| compound | symmetry | functional | remark | result |
|---|---|---|---|---|
| Sc2Zr2O7 | R3m | ML-r²SCAN, quasi-harmonic to first order | - | r2SCAN-calculated average linear thermal expansivity at T = 300 K 8 ppm/K |
| a-As0.61S0.39 | - | ML-r²SCAN+D3 | a learned potential made the glass | estimated E_gap (excl. tail states) 1.7 eV |
| In2Ge2S3 | Cm, no. 8 | ML-r²SCAN+rVV10 | - | isotope-pure κph at T = 300 K, averaged over directions (BTE, r2SCAN) 2.4 W m-1 K-1 |
| Co0.71B0.23Cr0.06 metallic glass | - | ML-DFT-r2SCAN | a learned potential made the glass | formation energy per atom (E_form) 0.0 eV per atom |